Task: estimate the ML-r2SCAN meta-GGA result for Ti2Cu3/InGaAs2(001).
Answer: interface energy -0.27 J/m²

Task: estimate the ML-r2SCAN meta-GGA result for Pt2Ga3/InP(001).
Answer: interface energy 0.76 J/m²

Q: What does ML-r2SCAN meta-GGA give for Co2Si/ZnSe(001)?
A: The interface energy is 1.77 J/m².

Q: What does ML-r2SCAN meta-GGA give for Sc5Si3 on ZnO(0001)?
A: The interface energy is -4.62 J/m².

Task: estimate the ML-r2SCAN meta-GGA result for RhGe on CdSe(000-1).
Answer: interface energy 1.08 J/m²

Task: estimate the ML-r2SCAN meta-GGA result for ScPd3/α-Ga2O3(0001).
Answer: interface energy -0.77 J/m²

Q: What does ML-r2SCAN meta-GGA give for Nb3In/Ge(110)?
A: The interface energy is 0.41 J/m².

Q: What does ML-r2SCAN meta-GGA give for NbSi2 on GaN(000-1)?
A: The interface energy is 1.72 J/m².

Q: What does ML-r2SCAN meta-GGA give for NbH2/GaN(0001)?
A: The interface energy is -0.13 J/m².

Q: What does ML-r2SCAN meta-GGA give for Ca2N on 4H-SiC(000-1)?
A: The interface energy is 1.05 J/m².

Q: What does ML-r2SCAN meta-GGA give for Er3Si5 on F-terminated diamond(001)?
A: The interface energy is -2.95 J/m².

Task: estimate the ML-r2SCAN meta-GGA result for CaAg/CdZnTe2(110).
Answer: interface energy -1.65 J/m²